Approximate values from a learned model (not simulated directly).

Formula & Functional & Energy per unit interface area [J/m²] \\
\hline
Sr on InGaAs2(001) & ML-DFT-r2SCAN & -3.04 \\
AlP (001)/TiC interface & ML-DFT-r2SCAN & 0.78 \\